All values below are estimates from a machine-learned model of what the named method would give, not calculations or measurements. Some random noise has been added.

The ML-estimated r2SCAN data give the relaxed work of separation (cost per unit area of detaching the film, with the impurity on the more favourable face) for the W(110)/orthorhombic perovskite-type CaZrO3(001) boundary decorated with 0.42 ML of C (remark: not checked against measurements) as 1.3 J/m2.
For the Pb(001)/C40-type TaSi2(10-11) interface after the addition of B at a dose of 1.2e15 cm^-2 (remark: this method has passed no lab check, and failed one on pairs that react), the interfacial work of separation at the ML-estimated r2SCAN+rVV10 level of theory is about 0.9 J/m².
System: Ir(111) deposited over B at a coverage of 0.36 ML on orthorhombic perovskite-type CaSnO3(001) (remark: this method failed a lab check: a work of adhesion's change between two substrates); functional: ML-estimated r2SCAN+rVV10; relaxed work of separation: about 2.4 J/m2.
The ML-estimated r2SCAN value of the relaxed adhesion energy (work per area to split the interface, minimized over which surface keeps the impurity) for LiNbO3(11-20) (lithium niobate structure) covered first with 12.2 atoms/nm² of Si and then with Pt(111) (remark: not checked against measurements) is 0.6 J/m2.
Applied to Rh(001) deposited over 1/4 ML of Zr on zircon-type ZrSiO4(101) (remark: this method failed a lab check: a work of adhesion's change between two substrates), ML-estimated r2SCAN+rVV10 gives the relaxed work of separation (cost per unit area of detaching the film, with the impurity on the more favourable face) as 3.2 J/m².
The separation energy per unit area (after relaxation, impurity kept on the side that minimizes the energy) for Cu(111) in contact with Si-ended La2SiO5(010) (X1 oxyorthosilicate structure) across an interface containing a sheet density of 7.3e14 H atoms per cm² (remark: not checked against measurements), according to ML-estimated r2SCAN, is about 0.2 J/m².
Applied to a layer of Pd(111) on a substrate of TiN(001) (rock salt structure) with 3.4 atoms of S per square nanometre sandwiched between them (remark: this method has passed no lab check, and failed one on pairs that react), ML-estimated r2SCAN+rVV10 gives the relaxed work of separation as 2.0 J/m2.
